Approximate values from a learned model (not calculations).

Formula	Space group	Functional	Static dielectric constant
Be6Nd4Na6Si9O33	C2/c	ML-r2SCAN	10
ZnYPO	R-3m	ML-r2SCAN	17
Mo3Sm2O12	C2/c	ML-r²SCAN+U+rVV10, with HSE06's ε∞	12
PdMg3Se4	P-43m	ML-r²SCAN and r²SCAN+rVV10	9
WCaMg2O6	P2_1/c	ML-r2SCAN	24
Rb2LiHoNb2S8	Fd-3m	ML-r²SCAN and r²SCAN+rVV10	13
LaZn2VN4	Pmn21	ML-r2SCAN	19
MoRbCa2O6	C2/m	ML-r²SCAN+U and HSE06	12
V2Sr2BaO8	R-3m	ML-r2SCAN	20
BeZnHgTe3	C222_1	ML-r²SCAN and r²SCAN+rVV10	12
WLuO4	R-3	ML-r²SCANh	21
ZnSrSi3O8	P-1	ML-r2SCAN	7
VAlLa3S7	P6_3	ML-r²SCAN and HSE06	15
InBe2Si2N5	Pc	ML-r2SCAN	10
ZnV3P4O14	P2_1/c	ML-r²SCAN+U, with HSE06's ε∞	7
HgK4P2	R-3m	ML-r²SCAN and r²SCAN+rVV10	7